Formula; Symmetry; System; Theory; Remark; Result
Sr3CuPtO6; C2/c; neutral Cu vacancy, Cu-rich; ML-r2SCAN; -; defect formation energy without geometry optimisation 3.2 eV
NaCu3S2 (sodium copper sulfide); C2/m; -; ML-r2SCAN; -; ∂E_g/∂p 37 meV/GPa
La2BiAl7 intermetallic; P4mm; -; ML-r2SCAN; -; atomic volume 22 Å³ per atom
SnSe2 (tin selenide); Im-3m; Ni at the Sn position, in the growth that favours it most; ML-r2SCAN+rVV10 with HSE06 band edges; further charges may be stable; defect formation energy ΔH_D,q (q = -1, E_F = E_V) 1.8 eV